Neural-network predictions for materials that may not exist (not calculations):

Calculations on tetragonal KrF2(112) on trigonal BaSb2O6(10-11), coincidence cell 2 with ML-r2SCAN+rVV10 with HSE06 band edges yield a valence band offset ΔE_v (positive if lower in BaSb2O6) of -0.47 eV.

Calculations on orthorhombic RuSb2(010) on trigonal CaZn2P2(0001) with ML-r2SCAN+rVV10 with HSE06 band edges yield a valence band offset ΔE_v (positive if lower in CaZn2P2) of -0.33 eV.

With ML-r2SCAN+rVV10 with HSE06 band edges, we obtain for P4/nmm SrTiN2(001) on R-3m Ge4As2Te7(0001) a valence band offset ΔE_v (positive if lower in Ge4As2Te7) of -0.09 eV.

With ML-r2SCAN+rVV10 with HSE06 band edges, we obtain for cubic ScPtSb(100) on hexagonal BaAgSb(10-10) a valence band offset ΔE_v (positive if lower in BaAgSb) of 0.02 eV.

Calculations on tetragonal BaMoO4(112) on monoclinic BiVO4(010) with ML-r2SCAN+rVV10 with HSE06 band edges yield a valence band offset ΔE_v (positive if lower in BiVO4) of -0.99 eV.

Calculations on Fm-3m Li2O(111) on Cmc21 ZrGeTe4(010) with ML-r2SCAN+rVV10 with HSE06 band edges yield a valence band offset ΔE_v (positive if lower in ZrGeTe4) of -1.03 eV.

Calculations on tetragonal Cu2CdSiTe4(001) on rhombohedral LaAlO3(10-14) with ML-r2SCAN+rVV10 with HSE06 band edges yield a valence band offset ΔE_v (positive if lower in LaAlO3) of 3.13 eV.

With ML-r2SCAN+rVV10 with HSE06 band edges, we obtain for X1-La2SiO5(010) on cubic RbI(100) a valence band offset ΔE_v (positive if lower in RbI) of -0.66 eV.

With ML-r2SCAN+rVV10 with HSE06 band edges, we obtain for tetragonal SrMoO4(001) on cubic BaSe(100) a valence band offset ΔE_v (positive if lower in BaSe) of -3.03 eV.

Calculations on rock-salt CdO(100) on orthorhombic SrZrO3(010) with ML-r2SCAN+rVV10 with HSE06 band edges yield a valence band offset ΔE_v (positive if lower in SrZrO3) of 0.45 eV.

Calculations on F-43m YNiSb(100) on P42/mnm Bi2MgO6(100) with ML-r2SCAN+rVV10 with HSE06 band edges yield a valence band offset ΔE_v (positive if lower in Bi2MgO6) of 2.10 eV.

With ML-r2SCAN+rVV10 with HSE06 band edges, we obtain for Fd-3m C(110) on F-43m AlAs(110) a valence band offset ΔE_v (positive if lower in AlAs) of 0.35 eV.

Calculations on rhombohedral GeTe(11-20) on tetragonal CdZnTe2(100) [zincblende (110)], coincidence cell 2 with ML-r2SCAN+rVV10 with HSE06 band edges yield a valence band offset ΔE_v (positive if lower in CdZnTe2) of 0.64 eV.

Calculations on Pmn21 Cu2MgSiSe4(110) on Fd-3m C(100) with ML-r2SCAN+rVV10 with HSE06 band edges yield a valence band offset ΔE_v (positive if lower in C) of 0.28 eV.

Calculations on tetragonal Ba2ZrO4(001) on cubic LiCl(100) with ML-r2SCAN+rVV10 with HSE06 band edges yield a valence band offset ΔE_v (positive if lower in LiCl) of 1.08 eV.

With ML-r2SCAN+rVV10 with HSE06 band edges, we obtain for anti-PbCl2-type Cs2S(001) on spinel ZnAl2S4(110) a valence band offset ΔE_v (positive if lower in ZnAl2S4) of 1.94 eV.